Formula, Symmetry, System, Method, Remark, Result
film of Nb(110) on NaF(001) (rock salt structure), -, -, ML-r²SCAN+rVV10 with HSE06 band edges, -, electron barrier height 2.41 eV
orthorhombic Sb₂Se₃(100)/monoclinic SrNb₂O₆(010) heterointerface, -, -, ML-r²SCAN+rVV10 with HSE06 band edges, -, valence band step from the substrate to the film 2.37 eV
Cs₃PaNp₂O₉, P3̄m1, -, ML-r2SCAN, -, hole eff. mass 8.8 m₀
monolayer ZrNCl on Co(10-10), -, -, ML-r²SCAN+rVV10 with HSE06 band edges, this method failed a lab check, electron barrier height 0.12 eV
TiSi, P4/nmm, (1 0 3) surface plane, an ML model of the study of adsorption in HSE06+D4 (starting from r²SCAN's structures), -, adsorption energy ΔE_O calculated with HSE06+D4 -1.56 eV
amorphous Si13Ga6Te81, -, -, ML-HSE06, a learned potential made the glass, predicted bandgap without tail states 1.37 eV
amorphous Si77Ca23 oxynitride with 46% N, -, -, ML-r²SCAN+rVV10, a learned potential made the glass, formation energy -2.16 eV/atom
Gd4W4SiO20, P-1, -, ML-HSE06, -, predicted electronic band gap 4.92 eV
sodalite-type Ca₄Al₆O₁₃(100) on top of cubic Y₂O₃(110), -, -, ML-r²SCAN+rVV10, this method failed a lab check, interfacial work of separation 1.76 J m-2
YMg₁₄Zr₂Ir₃, I4/mmm, (1 1 0) surface plane, ML-r2SCAN, -, surface energy σ 1.04 J m-2
KNa₂SbS₄, C2, "neutral Na monovacancy, Na-rich growth conditions", ML-r²SCAN+rVV10, -, defect formation enthalpy ΔH_f 3.56 eV
Ta₂VB₃O₁₂, I4₁/amd, -, ML-HSE06, -, high-frequency dielectric constant 4.94